Estimates, from a fitted model

# ML-estimated incompressibility [GPa]; ML-estimated formation enthalpy [eV/atom]; ML-estimated volume per atom [Å³]; ML-estimated highest Γ-point phonon frequency [cm⁻¹]; ML-estimated Debye temperature [K]
VCuO₂ (vanadium copper oxide) | 154 -1.87 10.87 720 446
SrSi₂NiO₆ | 108 -2.87 11.69 1100 554
V₂Au intermetallic | 185 -0.06 14.74 300 315
Ga2O | 64 -1.06 15.35 440 328
Sc₆Fe₃HgS₁₃ (scandium iron mercury sulfide) | 82 -1.55 20.9 390 314
La₀.₈₅Ce₀.₁₅AgSb₂ (lanthanum cerium silver antimonide) | 69 -0.79 26.1 160 243
CeB₆Rh₁₂ | 232 -0.46 12.20 580 375
Nb₂Te₅ (niobium telluride) | 41.0 -0.45 26.9 250 189
Li0.54Ca0.46Mg0.3Ti0.7Ga2O6 | 148 -2.64 10.68 800 571
Tb₂Pt₂In intermetallic | 103 -1.09 21.7 190 216
NbPd₂ intermetallic | 205 -0.37 15.30 220 352
Ir₀.₅Ru₀.₅ intermetallic | 330 -0.04 13.76 200 454
La₃MgBi₅ intermetallic | 57 -0.90 30.5 190 161
Hf(Nb3S4)2 | 129 -1.25 17.60 420 356
Co₃Zr₃N (cobalt zirconium nitride) | 186 -0.73 14.43 510 373
CuV2O4 | 178 -2.15 10.44 680 494
Mn2C3 (P63/mmc) | 166 0.18 9.05 1200 635
K(OsSb₃)₄ | 100 -0.15 24.1 230 252
AgSbTeSe₂ | 43.8 -0.18 25.8 190 167
C₃TaFe₈ | 212 -0.07 10.31 680 462
Ba3CaTi4O12 (Im-3) | 138 -3.45 12.46 740 463
LuHSO₅ | 76 -2.31 10.95 2300 370
YbAl4 | 71 -0.29 20.1 330 349
Fe₃O₁₂Pm₃Sm₂ | 162 -3.05 12.60 670 449